| Compound | Space group | Case | Method | Result |
|---|---|---|---|---|
| RbTlO2 | P21/c | at 300 K | ML-DFT-r2SCAN | lattice contribution to thermal conductivity in the isotopically pure limit 1.39 W/(m·K) |
| sodium aluminum hexahydride | R-3, rhombohedral | - | ML-DFT-r2SCAN | r2SCAN-BTE orientationally averaged lattice thermal conductivity at room temperature in the isotopically pure limit 4.4 W/(m·K) |
| sodium bismuth sulfide | R-3m, rhombohedral | T/K = 300 | ML-r²SCAN+rVV10 | lattice contribution to thermal conductivity in the isotopically pure limit 2.00 W/(m·K) |
| Al1 S3 Sn1 | P-31m, trigonal | T/K = 300 | ML-r²SCAN+rVV10 | lattice contribution to thermal conductivity in the isotopically pure limit 6.0 W/(m·K) |
| cerium tantalate | P2/c, monoclinic | T/K = 300 | ML-DFT-r2SCAN | lattice contribution to thermal conductivity in the isotopically pure limit 5.3 W/(m·K) |
| Al1 B2 O6 Sc1 | R-3, rhombohedral | T/K = 300 | ML-DFT-r2SCAN | lattice contribution to thermal conductivity in the isotopically pure limit 21.1 W/(m·K) |
| Ba1 Co2 O7 Sn2 | C2/m, monoclinic | T/K = 300 | ML-r²SCAN+U | lattice contribution to thermal conductivity in the isotopically pure limit 4.1 W/(m·K) |
| Mg1 Nd2 Te4 | I-42d, tetragonal | - | ML-r²SCAN+rVV10 | r2SCAN-BTE orientationally averaged lattice thermal conductivity at room temperature in the isotopically pure limit 0.81 W/(m·K) |
| B2 O6 Sn1 Sr1 | R-3, rhombohedral | T/K = 300 | ML-DFT-r2SCAN | lattice contribution to thermal conductivity in the isotopically pure limit 7.7 W/(m·K) |
| B1 Ga1 Hg2 Se4 | I-4, tetragonal | T/K = 300 | ML-DFT-r2SCAN | lattice contribution to thermal conductivity in the isotopically pure limit 0.59 W/(m·K) |
| K4Sn2GeSi | P-31m | at 300 K | ML-DFT-r2SCAN | lattice contribution to thermal conductivity in the isotopically pure limit 0.73 W/(m·K) |
| Y2Ge2O7 | Fd-3m | temperature: 300 | ML-DFT-r2SCAN | r2SCAN-BTE orientationally averaged lattice thermal conductivity at room temperature in the isotopically pure limit 7.6 W/(m·K) |
| F6 Sr1 Tc1 | R-3m, rhombohedral | temperature: 300 | ML-DFT-r2SCAN | r2SCAN-BTE orientationally averaged lattice thermal conductivity at room temperature in the isotopically pure limit 1.31 W/(m·K) |
| ruthenium diarsenide | P2_1/c, monoclinic | T/K = 300 | ML-DFT-r2SCAN | lattice contribution to thermal conductivity in the isotopically pure limit 29.1 W/(m·K) |
| Cu1 In3 Se5 | P1, triclinic | T/K = 300 | ML-DFT-r2SCAN | lattice contribution to thermal conductivity in the isotopically pure limit 3.3 W/(m·K) |
| Ga1 Mn2 O5 Sc1 | Ima2, orthorhombic | - | ML-DFT-r2SCAN | r2SCAN-BTE orientationally averaged lattice thermal conductivity at room temperature in the isotopically pure limit 7.2 W/(m·K) |
| Al1 Sb1 Te1 Zn1 | P2_1/m, monoclinic | T/K = 300 | ML-r²SCAN+rVV10 | lattice contribution to thermal conductivity in the isotopically pure limit 10.7 W/(m·K) |
| B2 Bi1 Mn2 O10 Y1 | P2_1, monoclinic | T/K = 300 | ML-r²SCAN+U | lattice contribution to thermal conductivity in the isotopically pure limit 3.6 W/(m·K) |
| K1 La1 Te2 | R-3m, rhombohedral | T/K = 300 | ML-r²SCAN+rVV10 | lattice contribution to thermal conductivity in the isotopically pure limit 2.96 W/(m·K) |
| Al1 Bi1 Te1 | Cmc2_1, orthorhombic | T/K = 300 | ML-r²SCAN+rVV10 | lattice contribution to thermal conductivity in the isotopically pure limit 3.8 W/(m·K) |
| Nb6 O21 P1 Sr1 Ta1 | Imm2, orthorhombic | temperature: 300 | ML-DFT-r2SCAN | r2SCAN-BTE orientationally averaged lattice thermal conductivity at room temperature in the isotopically pure limit 1.96 W/(m·K) |
| Na2 O4 Rb1 Ta1 | I-42m, tetragonal | - | ML-DFT-r2SCAN | r2SCAN-BTE orientationally averaged lattice thermal conductivity at room temperature in the isotopically pure limit 2.63 W/(m·K) |
| Ba2 Ni1 O6 U1 | P2_1/c, monoclinic | - | ML-DFT-r2SCAN | r2SCAN-BTE orientationally averaged lattice thermal conductivity at room temperature in the isotopically pure limit 2.63 W/(m·K) |
| Gd1 O28 Pa1 Sn2 V8 | P-1, triclinic | T/K = 300 | ML-DFT-r2SCAN | lattice contribution to thermal conductivity in the isotopically pure limit 1.33 W/(m·K) |
| Ba2SiO4 | P21/c | at 300 K | ML-DFT-r2SCAN | lattice contribution to thermal conductivity in the isotopically pure limit 1.20 W/(m·K) |
| Dy2Mo4O15 | P-1 | - | ML-DFT-r2SCAN | r2SCAN-BTE orientationally averaged lattice thermal conductivity at room temperature in the isotopically pure limit 1.14 W/(m·K) |
| Mo1 O10 Ra4 W1 | Pnma, orthorhombic | T/K = 300 | ML-DFT-r2SCAN | lattice contribution to thermal conductivity in the isotopically pure limit 1.10 W/(m·K) |
| thallium oxyfluoride | R-3m, rhombohedral | T/K = 300 | ML-DFT-r2SCAN | lattice contribution to thermal conductivity in the isotopically pure limit 3.5 W/(m·K) |
| Ba1 Ca1 P2 Sr1 | Cmc2_1, orthorhombic | - | ML-DFT-r2SCAN | r2SCAN-BTE orientationally averaged lattice thermal conductivity at room temperature in the isotopically pure limit 1.69 W/(m·K) |
| Be1 Te2 Zn1 | C2, monoclinic | T/K = 300 | ML-r²SCAN+rVV10 | lattice contribution to thermal conductivity in the isotopically pure limit 16.1 W/(m·K) |
| LaMg3AlBN5 | P4/nmm | - | ML-DFT-r2SCAN | r2SCAN-BTE orientationally averaged lattice thermal conductivity at room temperature in the isotopically pure limit 7.0 W/(m·K) |
| O5 W1 Zr1 | C2/m, monoclinic | temperature: 300 | ML-r²SCAN+rVV10 | r2SCAN-BTE orientationally averaged lattice thermal conductivity at room temperature in the isotopically pure limit 4.4 W/(m·K) |